compound, symmetry, method, A_U
monoclinic La8AgTe4AuS2, "P2/m, monoclinic", ML-r2SCAN+rVV10, 1.61